Surrogate-model predictions

## crystalline InGaZnO4, with Ga and Zn ordered in rows, Ca_Ga-Y_In pair
surrogate HSE06 results
remark: shallow levels aren't counted
charge transition level (0/-1) below the conduction band minimum: 2.42 eV

## ZnTe (space group F-43m), He(i) [0], zinc-blende
ML-r2SCAN results
diffusion barrier: 0.59 eV

## zinc-blende GaP (space group F-43m), Be_Ga-Ga_i complex
surrogate HSE06 results
binding energy (attraction positive) for Be_Ga(-1) + Ga_i(+3) → Be_Ga–Ga_i(+2): 2.22 eV

## α-quartz SiO2, beryllium replacing a silicon atom paired with a Fe_Si substitution
surrogate HSE06 results
remark: shallow levels aren't counted
ε(-2/-3) referenced to the valence band edge: 4.96 eV